| compound | space group | case | theory | result |
|---|---|---|---|---|
| Ba3Cu2Si4 | C2/m | - | ML-r2SCAN meta-GGA | shear modulus 33.6 GPa |
| FrYZnTe3 | #63 | (130) facet, from the bulk band edges | ML-HSE06 hybrid DFT | ionization potential 4.75 eV |